compound & space group & case & method & remark & transition level above valence band (0/-1) [eV] \\
\hline
Sc3InTe3S3 & R3 & S vacancy & ML-DD-RSH-CAM & further charges may be stable & 1.4 \\